Values estimated by a neural network (not simulated directly):

* monoclinic MgPdAs2O7 (C2, no. 5): ML-r2SCAN meta-GGA conduction-band effective mass 2.2 m_e
* amorphous As20Ge9Se71: an ML model of a learned potential mass density (ρ) 4.1 g/cm3
* Al0.875Ga0.125As0.9375Sb0.0625/Si1−xGex (x = 0.0625), (110) orientation, at the in-plane lattice constant of GaAs: ML-HSE06 + SOC (remark: this method failed a lab check) VBO (Al0.875Ga0.125As0.9375Sb0.0625 relative to Si0.9375Ge0.0625) -0.3 eV
* LaxBi1−xGaO3 (x = 0.5)/CaZrO3, (001) orientation, at the in-plane lattice constant of KTaO3: an ML model of a dielectric-dependent hybrid + SOC (remark: this method failed a lab check) VBO (La0.5Bi0.5GaO3 relative to CaZrO3) 1.1 eV
* monoclinic C10H20O2 (P21, no. 4), pair of O_C and C_O antisite defects, charge: 0: ML-r2SCAN meta-GGA energy cost of swapping two nearby atoms 0.5 eV
* cubic KCl (100)/orthorhombic AlInN2 (100) [wurtzite (11-20)] stack: ML-r²SCAN+rVV10 (remark: this method failed a lab check) work of separation per unit area 0.7 J m⁻²
* monoclinic Mg2P2Se6 (100) surface (P21/c, no. 14), from the bulk band edges: ML-r2SCAN meta-GGA ionization potential 6.2 eV
* cubic CsZr2(AsO4)3 (P213, no. 198): ML-r2SCAN meta-GGA elastic shear modulus 40 GPa
* monoclinic Cs3KAg2BiSb3 (010) surface (P21/m, no. 11): ML-r²SCAN+rVV10 surface energy σ 0.3 J m⁻²
* Sr4GeSe2 (Pbam), (110) surface: ML-r²SCAN+rVV10 ionization potential 2.5 eV
* In0.4375Al0.5625As0.4375Sb0.5625/HgxMg1−xSe (x = 0.3125), (001) orientation, at the in-plane lattice constant of AlP: ML-HSE06 + SOC (remark: this method failed a lab check) CBO (Hg0.3125Mg0.6875Se relative to In0.4375Al0.5625As0.4375Sb0.5625) -0.3 eV
* SrPbHf2O6 (Imm2): ML-r2SCAN meta-GGA hole mass 1.3 m_e
* monoclinic Sr2AlGeP (P21/m, no. 11), point defect Sb_Ge: ML-HSE06 hybrid DFT (remark: further charges may be stable) acceptor level (−1/0) above E_v 0.9 eV
* Bi impurity in Mo at T = 450 K: ML-r2SCAN meta-GGA GB segregation free energy -1.7 eV
* cubic RhSnBi (F-43m, no. 216): ML-r2SCAN meta-GGA formation energy from the elements -0.2 eV/atom
* triclinic K3LiEr3BS6O26 (P-1, no. 2): ML-r2SCAN meta-GGA bulk modulus K 46 GPa